# Approximate values from a learned model for possibly hypothetical materials (not simulated directly)

We ran ML-r²SCAN+rVV10 on Li₃TlF₆ [I4₁22, #98] and found that its conduction-band effective mass is 0.91 m_e.
When a-SiO₂/(Ac,Nb)Ox/a-HfO₂ (Ac:Nb = 75:25 in the interlayer) is calculated with ML-r2SCAN meta-GGA (remark: a learned potential made the glass; this method failed a lab check; the HfO2 is largely crystalline), the threshold voltage shift is -0.502 V.
When amorphous Zr–Si–Y–O (18.2 at.% Zr, 13.2 at.% Si, 2.4 at.% Y and 66.3 at.% O) is calculated with ML-r2SCAN meta-GGA (remark: a learned potential made the glass), the static dielectric constant is 13.4.
We ran ML-r²SCAN+rVV10 on the S–O exchange defect in Cd₂OS [P1̄, #2] (charge: 0) and found that its formation energy of a close antisite pair is 0.55 eV.